Task: estimate the ML-r2SCAN+rVV10 result for P-4m2 Ga2AsP(001) [zincblende (100)] on Pcca BiGaO3(100), fit 3 (remark: this method failed a lab check).
Answer: work of interfacial separation 1.2 J/m^2